monoclinic SrBi$_2$O$_4$(100)/cubic SrSe(100) interface, fit 2
functional: ML-r2SCAN+rVV10 with HSE06 band edges
hole barrier from SrBi$_2$O$_4$ into SrSe: -0.94 eV

orthorhombic SrZnO$_2$(001)/rhombohedral MoS$_2$(0001) interface
functional: ML-r2SCAN+rVV10 with HSE06 band edges
hole barrier from SrZnO$_2$ into MoS$_2$: -0.88 eV

pyrochlore La$_2$Zr$_2$O$_7$(110)/cubic Si(100) interface, fit 2
functional: ML-r2SCAN+rVV10 with HSE06 band edges
hole barrier from La$_2$Zr$_2$O$_7$ into Si: -3.30 eV

rhombohedral BaGeF$_6$(01$\bar{1}$2)/chalcopyrite CuAlTe$_2$(110) interface
functional: ML-r2SCAN+rVV10 with HSE06 band edges
hole barrier from BaGeF$_6$ into CuAlTe$_2$: -6.11 eV

P42/mnm SnO2(100) on P-4m2 AlInAs2(112) [zincblende (110)]
functional: ML-r2SCAN+rVV10 with HSE06 band edges
hole barrier from SnO$_2$ into AlInAs$_2$: -3.09 eV

orthorhombic GeS(100)/cubic InP(100) interface, fit 2
functional: ML-r2SCAN+rVV10 with HSE06 band edges
hole barrier from GeS into InP: -0.09 eV

I4/mcm KN3(112) on Cc BiScO3(010)
functional: ML-r2SCAN+rVV10 with HSE06 band edges
hole barrier from KN$_3$ into BiScO$_3$: 0.06 eV

Fm-3m K2PtCl6(100) on Pbam PbZrO3(100), fit 2
functional: ML-r2SCAN+rVV10 with HSE06 band edges
hole barrier from K$_2$PtCl$_6$ into PbZrO$_3$: -1.42 eV

P63/mmc MgMoN2(10-10) on F-43m InP(100)
functional: ML-r2SCAN+rVV10 with HSE06 band edges
hole barrier from MgMoN$_2$ into InP: 1.16 eV

tetragonal AgInS$_2$(101)/cubic SrTiO$_3$(110) interface, fit 2
functional: ML-r2SCAN+rVV10 with HSE06 band edges
hole barrier from AgInS$_2$ into SrTiO$_3$: 1.72 eV

rock-salt MgO(100)/rhombohedral Ba$_3$As$_2$O$_8$(01$\bar{1}$2) interface, fit 2
functional: ML-r2SCAN+rVV10 with HSE06 band edges
hole barrier from MgO into Ba$_3$As$_2$O$_8$: 1.42 eV

tetragonal Ca$_2$ZnN$_2$(001)/cubic NaCl(100) interface
functional: ML-r2SCAN+rVV10 with HSE06 band edges
hole barrier from Ca$_2$ZnN$_2$ into NaCl: 4.22 eV